Estimates, from a fitted model

For each compound: ML-estimated fundamental gap [electronvolts]; ML-estimated highest optical mode frequency [cm⁻¹]; ML-estimated bulk modulus [GPa]; ML-estimated modulus of elasticity [GPa]; ML-estimated average atomic volume [Å³]
Sm<sub>0.02</sub>Ce<sub>0.98</sub>TmS<sub>3</sub> = 1.30, 317, 83, 92, 23.0
Pt<sub>2</sub>Lu<sub>2</sub>O<sub>7</sub> = 2.03, 693, 224, 234, 11.51
VAlDy<sub>2</sub>O<sub>6</sub> = 2.12, 720, 183, 232, 10.98
GdNaSe<sub>2</sub> = 3.02, 187, 39.8, 59, 26.1
AgSbTeO<sub>6</sub> = 2.27, 783, 101, 96, 13.43
In<sub>3</sub>V<sub>4</sub>ClO<sub>14</sub> = 2.77, 967, 66, 79, 15.00
CdTe0.5Se0.5 = 1.44, 177, 47.2, 41.1, 30.5
Ti0.9V0.1O2 = 2.80, 843, 202, 228, 10.71
Ba6Bi4B14O33 = 3.50, 1386, 51, 70, 13.09
K4Ag9(InS3)4 = 2.06, 339, 34.8, 36.5, 24.3
Ag<sub>2</sub>GaAlSe<sub>4</sub> = 2.20, 361, 55, 48.7, 24.2
SiIrO<sub>4</sub> = 1.65, 973, 234, 265, 10.17
Sn<sub>0.99</sub>In<sub>0.01</sub>Te = 0.23, 42.9, 37.7, 59, 31.7
NaLaP<sub>3.8</sub>V<sub>0.2</sub>O<sub>12</sub> = 4.35, 1271, 61, 80, 13.17
CdTe<sub>0.9</sub>O<sub>0.1</sub> = 1.19, 271, 44.2, 37.2, 31.4
Ag<sub>0.75</sub>Cu<sub>1.24</sub>Zn<sub>1.03</sub>Sn<sub>0.99</sub>Se<sub>4</sub> = 1.00, 239, 56, 58, 24.0
LiLaTeS = 2.29, 325, 44.4, 59, 26.3
Lu<sub>0.42</sub>Pr<sub>0.58</sub>VO<sub>4</sub> = 3.41, 902, 121, 124, 13.94
Bi2Te0.9S0.1Se2 = 0.28, 184, 41.5, 51, 29.8
Na<sub>0.8</sub>Li<sub>3</sub>Ag<sub>0.2</sub>O = 2.63, 502, 27.3, 33.6, 15.41
Si<sub>0.15</sub>Te<sub>0.15</sub>Pb<sub>0.85</sub>S<sub>0.85</sub> = 1.15, 444, 32.7, 41.3, 27.4
Tl<sub>2</sub>HfAs<sub>2</sub>S<sub>6</sub> = 1.71, 379, 29.5, 41.4, 24.8
PrAl0.06Fe0.94O3 = 2.14, 659, 176, 209, 11.88
Hf<sub>2</sub>Cs<sub>4</sub>Ge<sub>3</sub>S<sub>12</sub> = 2.66, 461, 21.6, 33.2, 28.6
Ti<sub>0.86</sub>Mg<sub>0.14</sub>O<sub>2</sub> = 3.14, 841, 185, 224, 11.02
KPbI<sub>2.64</sub>F<sub>0.36</sub> = 2.19, 174, 15.3, 19.3, 38.7
Fe<sub>0.39</sub>Co<sub>0.61</sub>S [No. 225] = 0.54, 373, 88, 112, 15.58
Na<sub>1.8</sub>Ag<sub>0.2</sub>SrGeS<sub>4</sub> = 3.28, 429, 36.4, 46.1, 23.2
AgKGeSe<sub>3</sub> = 1.90, 301, 21.8, 27.4, 27.7
Tb<sub>2</sub>BaSe<sub>4</sub> = 2.14, 201, 55, 71, 28.4
Cs<sub>2</sub>Sb<sub>2</sub>Si<sub>3</sub>S<sub>10</sub> = 2.73, 595, 17.8, 27.6, 27.0
KCeSc2Se5 = 1.37, 274, 43.8, 61, 26.3